Estimates, from a fitted model

# ML-estimated point of fusion [K]; ML-estimated shear modulus [GPa]
antimony(V) fluoride (SbF5), 374, 14.5
CaAu, 1319, 19.1
YTl3Br3Cl3, 747, 8.0
cubic YPb (Pm-3m), 1748, 30.0
MnTeMoO6, 1045, 28.4
HoB5, 2942, 93
K2CeBr5, 893, 8.5
Ge2H2O3, 503, 13.3
La4Nb2O11, 2305, 54
Tm4N5, 2281, 101
Sr4Nb2SiO11, 2075, 55
CsPd2C3 (Cmcm), 1165, 16.5
CaIn5, 705, 15.3
Zn2InAgSnSe5, 1091, 17.7
rhombohedral Sb6WO12 (R-3), 1026, 26.7
Zn3Bi2O2, 947, 18.8
Lu4CoSn13, 1076, 34.5
Cs2Al3Cl11, 504, 5.3
MgAl2Si2O8, 1908, 51
CuGe, 735, 45.8
K2Cu3Sn15Au8, 758, 19.6
BaFeSiSe4, 1315, 16.4
EuSiZnS4, 1395, 24.4
CsICl4, 499, 4.59